K(110) on Hf-ended SrHfO3(101) (orthorhombic perovskite structure) | ML-r²SCAN+rVV10 | interfacial spacing d: 2.04 Å
Tm3CuNi2C6 (space group C2, no. 5) | ML-r²SCAN | bulk modulus −V(∂P/∂V): 156 GPa
Rb2Te2 (space group Pnma) | ML-r²SCAN+rVV10 and r²SCAN | largest ωLO among the polar modes: 148 cm-1
ScTl4ZnSiGe (space group C2/m, no. 12) | ML-r²SCAN | optical reflectivity R at 650 nm: 67.6 %